Predictions of a model fitted to DFT for known or invented materials (not first-principles results).

compound; symmetry; case; theory; remark; result
AlAs(001) with a TiRe overlayer; -; -; ML-r2SCAN with HSE06 band edges; this method failed a lab check; n-type Schottky barrier 0.78 eV
Ag2B2SeO3; C2; Ag migration by the vacancy mechanism, charge: 1, path: the easiest; ML-r2SCAN on a learned potential's paths; -; Em 0.12 eV
ZnSeO₄; No. 82; -; ML-r²SCAN; -; E_f -0.98 eV per atom
Ba₂NF(0001) grown on Si(111), coincidence cell 3; -; -; ML-r2SCAN+rVV10 with HSE06 band edges; -; valence band lineup (film measured from the substrate) 0.03 eV
Tc₃Co; No. 25; -; ML-r²SCAN; -; average linear thermal expansion coefficient at room temperature 7.4 ×10⁻⁶ K⁻¹
Y8Ge5S; I-4; -; ML-r²SCAN; -; modulus of elasticity in shear 41.1 GPa
NiRh₅; No. 12; (11-2)-oriented surface; an ML model of the study of adsorption in HSE06 (starting from r2SCAN's structures); -; DFT-HSE06 adsorption energy of atomic hydrogen -0.70 eV
ordered Ba₀.₅Sr₁.₅TiGeO₆; No. 123; -; ML-r2SCAN+rVV10; -; estimated E_gap 2.29 eV